These calculated values have been blurred a little, so none is exact.

System: a gallium–zinc defect pair ($\mathrm{Ga_{In}}$–$\mathrm{Zn_{In}}$) in bixbyite indium oxide (remark: the host may rearrange around Ga_In–Zn_In(+1)); functional: approximate PBE0; transition level ε(+1/0) measured from the VBM: 1.22 eV.
Based on approximate PBE0, the transition level ε(−1/−2) measured from the VBM for N on O's site next to Ti on Hf's site in HfO2 (Pca21) is estimated at 4.67 eV.
Property: transition level ε(−1/−2) measured from the VBM; system: a carbon–magnesium defect pair ($\mathrm{C_{Si}}$–$\mathrm{Mg_{Si}}$) in beta-silicon nitride (P6$_3$/m); approximate PBE0 value: 2.8 eV.
The transition level ε(0/−1) measured from the VBM obtained with approximate DFT (r2SCAN) for a gallium–zinc defect pair ($\mathrm{Ga_{Sn}}$–$\mathrm{Zn_{Sn}}$) in rutile tin dioxide (P4$_2$/mnm) (remark: the host may rearrange around Ga_Sn–Zn_Sn(0); the host may rearrange around Ga_Sn–Zn_Sn(-1)) is about 0.6 eV.
Next is Si on C's site next to interstitial C in C (Fd-3m), where approximate DFT (r2SCAN) puts the transition level ε(0/−2) measured from the VBM at about 3.3 eV.
The transition level ε(+1/0) measured from the VBM obtained with approximate PBE0 for Li on Ga's site next to a vacancy of O in beta-Ga2O3 (C2/m) is 1.49 eV.
If you need the transition level ε(+1/0) measured from the VBM for B on Mg's site next to Li on Mg's site in MgO (Fm-3m), approximate hybrid DFT (HSE06) gives about 0.0 eV.
If approximate hybrid DFT (HSE06) is used for a carbon–vacancy defect pair ($\mathrm{C_{B}}$–$\mathrm{Va_{B}}$) in cubic boron nitride (F$\bar{4}$3m), the resulting transition level ε(0/−1) measured from the VBM is 2.20 eV.
